| formula | functional | interfacial energy γ [J m-2] |
|---|---|---|
| SiGe(110)/rhenium monosilicide interface | ML-DFT (r2SCAN) | 1.36 |
| 3C-SiC(100)/ErPt2 interface | ML-DFT (r2SCAN) | 1.12 |